Machine-learning estimates for possibly hypothetical materials (not first-principles results).

When a CaNi₅(101̄0) slab (#191) is calculated with ML-RPBE, the adsorption energy of O by RPBE is -1.33 eV. When an AgDyS₂(100) slab (#227) is calculated with an ML model of the study of adsorption in HSE06 (starting from r2SCAN's structures), the adsorption energy of S by HSE06 is 0.54 eV. When an AlMn₂Pt(112) slab (#59) is calculated with an ML model of the study of adsorption in HSE06 (starting from r2SCAN's structures), the adsorption energy of H by HSE06 is -0.63 eV. We ran ML-RPBE on a CrPd(112) slab (#123) and found that its adsorption energy of H by RPBE is -0.41 eV. When a Bi₃Pd₂Sn(100) slab (#4) is calculated with ML-RPBE, the adsorption energy of C by RPBE is 4.50 eV. When a B₄Ir₃Mg(111) slab (#63) is calculated with ML-RPBE, the adsorption energy of CH3 by RPBE is 0.22 eV. When a LaPt(110) slab (#63) is calculated with ML-RPBE, the adsorption energy of H by RPBE is -0.31 eV. We ran ML-RPBE on a PdRu₃(001) slab (#129) and found that its adsorption energy of H by RPBE is -0.14 eV. We ran ML-DFT-r2SCAN on the (010) surface of La2Se5 (Cmcm) and found that its adsorption energy of H by r2SCAN is 1.10 eV. We ran ML-RPBE on the (101) surface of Pm2Ag (P4/mmm) and found that its adsorption energy of O by RPBE is -3.01 eV. We ran ML-BEEF-vdW, on RPBE's structures on an As₃Cd₄S(100) slab (#139) and found that its adsorption energy of H by BEEF-vdW is 0.00 eV. We ran ML-RPBE on the (201) surface of Sr2RuGe (P41212) and found that its adsorption energy of CO by RPBE is -2.17 eV. We ran ML-DFT-r2SCAN on a Fe₃Zn(112) slab (#139) and found that its adsorption energy of OOH by r2SCAN is 2.73 eV. When a MgSe₂Th₂(100) slab (#127) is calculated with ML-RPBE, the adsorption energy of C by RPBE is 1.73 eV. When an Al₂O₃(100) slab (#12) is calculated with ML-DFT-r2SCAN, the adsorption energy of H2O by r2SCAN is -0.66 eV. When a FeNi(101) slab (#123) is calculated with an ML model of the study of adsorption in HSE06 (starting from r2SCAN+rVV10's structures), the adsorption energy of O by HSE06 is -0.28 eV. We ran an ML model of the study of adsorption in HSE06+D4 (starting from r2SCAN's structures) on the (130) surface of SrFe2O4 (Cmcm) and found that its adsorption energy of OH by HSE06+D4 is 1.09 eV. We ran ML-DFT-r2SCAN on a Ge₂La₂Si(100) slab (#63) and found that its adsorption energy of NH3 by r2SCAN is -0.89 eV. When a C₁₈H₁₆N₆(100) slab (#14) is calculated with ML-RPBE, the adsorption energy of CH3 by RPBE is 1.43 eV. When a Cu₂NbRu₃(100) slab (#123) is calculated with an ML model of the study of adsorption in HSE06+D4 (starting from r2SCAN's structures), the adsorption energy of S by HSE06+D4 is -3.06 eV. When an As₃Ga₂In(010) slab (#31) is calculated with ML-RPBE, the adsorption energy of OH by RPBE is 0.53 eV. We ran an ML model of the study of adsorption in HSE06 (starting from r2SCAN's structures) on a Cr₄Ge₈Th₃(101̄7) slab (#146) and found that its adsorption energy of H by HSE06 is -0.43 eV. We ran an ML model of the study of adsorption in HSE06 (starting from r2SCAN's structures) on a PdPrZn(0001) slab (#189) and found that its adsorption energy of H by HSE06 is -0.59 eV. We ran ML-DFT-r2SCAN on the (101) surface of RbMnZnAs2 (P42/mmc) and found that its adsorption energy of F by r2SCAN is -1.21 eV.